ML-r2SCAN with hybrid band edges predicts that a-Ge₀.₈Al₀.₂O₀.₇₆N₀.₇₆ on a 4H-SiC substrate (remark: a learned potential made the glass; this method failed a lab check) has an electron barrier of -0.25 eV.
ML-r2SCAN with hybrid band edges predicts that a-Ga₀.₆B₀.₄Se₁.₀₉N₀.₂₇ on a 4H-SiC substrate (remark: a learned potential made the glass; this method failed a lab check) has an electron barrier of 0.70 eV.